Machine-learning estimates for known or invented materials (not calculations):

trigonal Hf11N12 in P-3m1; ML-r2SCAN, quasi-harmonic to first order; mean linear thermal expansion at 300 K by r2SCAN 6.9 10⁻⁶/K
Mg3Al11 in Pmmm; ML-r2SCAN, quasi-harmonic to first order; mean linear thermal expansion at 300 K by r2SCAN 18.6 10⁻⁶/K
orthorhombic Zr3Mn4Pt2 in Cccm; ML-r2SCAN+rVV10, quasi-harmonic to first order; mean linear thermal expansion at 300 K by r2SCAN 9.8 10⁻⁶/K
tetragonal Na3Sr4Y3N3 in P4/mnc; ML-r2SCAN, quasi-harmonic to first order; mean linear thermal expansion at 300 K by r2SCAN 18.4 10⁻⁶/K
hexagonal Ba3Rh(CN)3 in P63/m; ML-r²SCAN; mean linear thermal expansion at 300 K 10.9 ppm/K
FeAl2Ge in P42/mnm; ML-r2SCAN, quasi-harmonic to first order; mean linear thermal expansion at 300 K by r2SCAN 10.8 10⁻⁶/K
orthorhombic Ta3MnFe11B9 in C222; ML-r²SCAN; mean linear thermal expansion at 300 K 6.8 ppm/K
orthorhombic NbNiV in Pnma; ML-r2SCAN, quasi-harmonic to first order; mean linear thermal expansion at 300 K by r2SCAN 7.6 10⁻⁶/K